{"compound": "La2Th14Be7GaC16", "space_group": "P-3m1", "method": "ML-DFT (r2SCAN)", "phonon-limited resistivity at 300 K [μΩ cm]": 72}
{"compound": "tetragonal YSiNi7As4P", "space_group": "P-4m2, No. 115", "method": "ML-DFT-PBEsol", "phonon-limited resistivity at 300 K [μΩ cm]": 32.7}
{"compound": "MgAlCuPd5Pt6", "space_group": "Immm", "method": "ML-DFT-PBEsol", "phonon-limited resistivity at 300 K [μΩ cm]": 18.0}
{"compound": "tetragonal SrSn2", "space_group": "I41/amd, No. 141", "method": "ML-DFT (r2SCAN)", "phonon-limited resistivity at 300 K [μΩ cm]": 68}
{"compound": "tetragonal Be2Si", "space_group": "I4/mcm, No. 140", "method": "ML-DFT (r2SCAN)", "phonon-limited resistivity at 300 K [μΩ cm]": 15.7}
{"compound": "cubic CaPd3B", "space_group": "Pm-3m, No. 221", "method": "ML-DFT (r2SCAN)", "phonon-limited resistivity at 300 K [μΩ cm]": 26.3}
{"compound": "tetragonal HfCuCdAs", "space_group": "P4/mmm, No. 123", "method": "ML-PBEsol+SOC", "phonon-limited resistivity at 300 K [μΩ cm]": 19.4}
{"compound": "Ti2CuNi3", "space_group": "R-3m", "method": "ML-DFT (r2SCAN)", "phonon-limited resistivity at 300 K [μΩ cm]": 37.6}
{"compound": "tetragonal Zr2WN2", "space_group": "I4/mmm, No. 139", "method": "ML-DFT (r2SCAN)", "phonon-limited resistivity at 300 K [μΩ cm]": 15.7}
{"compound": "orthorhombic NiAg3", "space_group": "Cmmm, No. 65", "method": "ML-DFT (r2SCAN)", "phonon-limited resistivity at 300 K [μΩ cm]": 3.55}
{"compound": "orthorhombic Zr3GeC", "space_group": "Cmcm, No. 63", "method": "ML-DFT (r2SCAN)", "phonon-limited resistivity at 300 K [μΩ cm]": 32.2}
{"compound": "trigonal Y2Hf2Ti2N3O3", "space_group": "P3m1, No. 156", "method": "ML-DFT (r2SCAN)", "phonon-limited resistivity at 300 K [μΩ cm]": 59}